Surrogate-model predictions

Q: What does ML-r2SCAN give for mobile interstitial Na, q = +1 in tetragonal ZrO2?
A: The migration barrier is 2.14 eV.

Task: estimate the surrogate HSE06 result for the W interstitial, q = +2 in β-Ga2O3.
Answer: diffusion barrier 1.34 eV